Estimated by a model fitted to DFT

{"formula": "orthorhombic CuTe (001)/cubic ZrN (100)", "xc": "surrogate r2SCAN+rVV10", "work of separation [J/m²]": 1.34}
{"formula": "bcc Cr (110)/cubic YPd3 (100)", "xc": "surrogate r2SCAN+rVV10", "work of separation [J/m²]": 3.9}